| Compound | Space group | Functional | Result |
|---|---|---|---|
| NaPtIO6 | P-31c, No. 163 | ML-r2SCAN+SOC | SOC-corrected r2SCAN band gap 2.44 eV |
| FeN(Nb2O7)2 | P1, No. 1 | ML-r2SCAN+U and HSE06 | highest thickness coupling coefficient k_t² 6.16 % |
| Cd0.25Mg0.75S/Al0.1875Ga0.8125As on InP(110) | - | ML-HSE06+SOC | predicted Eg(Al0.1875Ga0.8125As) 0.77 eV |
| In2Mn3Cl2F6 | P21/c, No. 14 | ML-r2SCAN+U | bandwidth of the spin-wave dispersion 7.9 meV |